Neural-network predictions for real and hypothetical materials (not simulated directly)

Within ML-r²SCAN and r²SCAN+rVV10, monoclinic RbTiVS₄ (#8) is found to have an electronic dielectric constant of 10. Within ML-r2SCAN, monoclinic Sr₂SnF₈ (#12) is found to have an electronic dielectric constant of 2.1. Within ML-r2SCAN, monoclinic MgSc₂BeO₅ (#5) is found to have a r2SCAN electronic dielectric constant of 3.8. orthorhombic Dy₂O₃ (#62) was studied in ML-r2SCAN, where its r2SCAN electronic dielectric constant equals 4.5.